Properties predicted by machine learning for known or invented materials (not first-principles results).

formula	space group	case	functional	surface energy [J/m²]
La₂Cr₂Si₂C	I4/mmm	(103) slab	ML-DFT-r2SCAN	1.4
La₂CuSe	Cmcm	(041) slab	ML-r2SCAN+rVV10	0.9
Ga₂₄SnSi₅O₄₈	P2/m	(101) slab	ML-DFT-r2SCAN	0.9
Th3P4-type Nd₃Se₄	-	(211) slab	ML-r2SCAN+rVV10	0.8
Mg₃Au₅	Cmmm	(100) slab	ML-DFT-r2SCAN	1.0
BaB₅O₇N	Pna2₁	(201) slab	ML-DFT-r2SCAN	0.9
CrPt₃Si₂	P6̄2m	(112̄0) slab	ML-DFT-r2SCAN	1.6
Mo₂WB₂	P4/mbm	(100) slab	ML-DFT-r2SCAN	3.3
Cs4RbH5	R-3m	(10-14) surface	ML-r2SCAN+rVV10	0.2
PaAs	Pm3̄m	(310) slab	ML-DFT-r2SCAN	1.2
Cs₃BiO₃	I4̄3m	(100) slab	ML-DFT-r2SCAN	0.2
LaMg₄	I4/m	(310) slab	ML-DFT-r2SCAN	0.8